# Properties predicted by machine learning for real and hypothetical materials

B0.41Ge0.28Si0.17Na0.14O1.585 glass by ML-r²SCAN (remark: a learned potential made the glass) → static dielectric constant ε0 5.12
Ca23ZnZr4O32 [Amm2] by ML-r²SCAN → valence-band hole effective mass 5.0 m_0